# Neural-network predictions (not calculations)

We ran an ML model of the study of adsorption in HSE06+D4 (starting from r2SCAN's structures) on the (104) surface of Ir4PdGe4 (P-4c2) and found that its ΔE_ads(CO) at the HSE06-D4 level is -2.35 eV.